Neural-network predictions for real and hypothetical materials

We ran ML-r2SCAN+rVV10 on orthorhombic B₅As₃S₃ [Pna2₁] and found that its hole effective mass is 0.47 m_0.